# Neural-network predictions for known or invented materials (not simulated directly)

[ML-r²SCAN] orthorhombic Ba3Cu2Sn3 (No. 63): imaginary part of the interband dielectric function at 5 eV = 5.68
[ML-r²SCAN] hexagonal ErTaB4 (No. 191): imaginary part of the interband dielectric function at 5 eV = 8.49
[ML-r²SCAN] BaS6O3 (C2): mean sound speed = 1.85 km s⁻¹
[ML-r2SCAN and HSE06] orthorhombic Cd2ZrF8 (No. 23): maximum longitudinal g coefficient = 26 mV m/N
[ML-r²SCAN] NiGa2 (Fddd): volume-normalized absorption cross section of a small nanosphere in water (700–1350 nm) = 4.74 μm²/μm³
[ML-r2SCAN+rVV10 and r2SCAN] tetragonal LiNdS2 (No. 141): Frohlich constant for electrons = 1.67
[ML-r²SCAN] tetragonal Ca2Ru5ZnB2 (No. 127): reflectance at a wavelength of 650 nm = 56.2 %
[ML-r2SCAN with HSE06 band edges] ordered inverse spinel zinc orthotitanate, Ti on the Zn site (remark: further charges may be stable): (+/0) donor level below the conduction band = 0.53 eV